Estimates, from a fitted model

For each compound: ML-estimated electrical resistivity ρ [μΩ·cm]; ML-estimated formation enthalpy [eV/atom]; ML-estimated Young modulus [GPa]; ML-estimated Debye temperature Θ_D [K]
Os1 Sb1 [No. 62] 109 0.06 185 243
Ce0.8Gd0.2 [P63/mmc] 123 -0.08 37.4 138
SrBi3Pt 78 -0.57 49.2 142
Ge1 Pd1 Ru1 148 -0.33 175 283
TbMnB4 67 -0.64 410 759
B2 Ir2 O5 Pb3 Pr1 100 -1.68 96 223
Ba3 Sb5 Sc1 133 -1.07 55 199
CeSn 134 -0.82 78 210
Ge1 N1 Zr3 75 -1.30 242 398
Au3 Mn5 21.5 -0.17 139 276
C1 Ta3 39.1 -0.49 297 341
Ce1 Yb3 47.3 -0.06 26.4 117
Hf4 O1 Pd2 282 -1.27 138 184
Co1 Si3 Yb1 56 -0.59 166 398
Co1 Pt1 Se2 33.8 -0.38 119 267
Cr2 Ge2 Sr1 190 -0.35 100 300
Sr0.83Tm0.17GaGe3 88 -0.37 76 264
Co0.41Ni2.59P 75 -0.48 178 386
SmNb3Al 88 -0.18 121 263
Nd2 O1 Pt2 50 -1.84 117 224
Co1 Hg2 45.5 0.10 78 171
Cu1 Si1 V1 [No. 62] 131 -0.33 212 491
Au6 Re1 V6 69 -0.10 189 284
Cs1 Sb13 114 -0.06 34.9 158